Surrogate-model predictions

[ML-r2SCAN] θ-Al2O3, V_Al-mediated C_Al diffusion, q=-2: migration barrier = 3.23 eV
[estimated r2SCAN] rhombohedral AlLaO3, migration of the arsenic interstitial, q=-1: migration barrier = 0.99 eV